tetragonal O4Os (#121) by ML-r2SCAN+rVV10 => average speed of sound 1.53 km s⁻¹
orthorhombic BiCo6Pt5 (#71) by ML-r²SCAN => average speed of sound 2.39 km s⁻¹
Cu2MnSiS4 (I-42m) by ML-r²SCAN => average speed of sound 3.20 km s⁻¹
tetragonal Ge4Pd4Pr (#86) by ML-r²SCAN => average speed of sound 2.17 km s⁻¹
cubic BiMg32Si15 (#229) by ML-r²SCAN => average speed of sound 4.44 km s⁻¹
tetragonal AgGa2Sc3 (#123) by ML-r²SCAN => average speed of sound 2.91 km s⁻¹
FeOI (P4/nmm) by ML-r2SCAN+rVV10 => average speed of sound 2.19 km s⁻¹
tetragonal GeSe (#131) by ML-r²SCAN => average speed of sound 2.52 km s⁻¹
triclinic Ca5In2Na2S12Si4Zn (#1) by ML-r2SCAN+rVV10 => average speed of sound 3.05 km s⁻¹
orthorhombic Au6Pd5V (#65) by ML-r²SCAN => average speed of sound 1.88 km s⁻¹
triclinic C4H14N2O10Te2Sb2 (#2) by ML-r2SCAN+U+rVV10 => average speed of sound 2.05 km s⁻¹
triclinic Au12Gd3Te12Y (#2) by ML-r²SCAN => average speed of sound 1.49 km s⁻¹
Sr6La4Ti10Cu3Ag2 (Cm) by ML-r²SCAN => average speed of sound 2.21 km s⁻¹
rhombohedral ordered Sr0.625Ca0.375Se (#166) by ML-r2SCAN+rVV10 => average speed of sound 3.06 km s⁻¹
trigonal P2Sc3Te (#164) by ML-r²SCAN => average speed of sound 4.18 km s⁻¹
GeNb2Mo (Immm) by ML-r²SCAN => average speed of sound 3.57 km s⁻¹
tetragonal SbSn2Ti5 (#140) by ML-r²SCAN => average speed of sound 3.40 km s⁻¹
monoclinic Rh3Sc8SiTi2 (#5) by ML-r²SCAN => average speed of sound 2.95 km s⁻¹
tetragonal GeLi4P3Sr2 (#115) by ML-r²SCAN => average speed of sound 3.61 km s⁻¹
orthorhombic Ga9Ge7Mg2Sn14Y (#46) by ML-r²SCAN => average speed of sound 2.45 km s⁻¹
hexagonal BPt2Zn (#194) by ML-r²SCAN => average speed of sound 2.20 km s⁻¹
orthorhombic Au9La6Mg2Pd5Sc8 (#71) by ML-r²SCAN => average speed of sound 1.80 km s⁻¹
triclinic CrMo7O48Ta16 (#1) by ML-r2SCAN+U => average speed of sound 3.50 km s⁻¹
hexagonal Al6Cd4Ga3Pd8Y3 (#187) by ML-r²SCAN => average speed of sound 2.55 km s⁻¹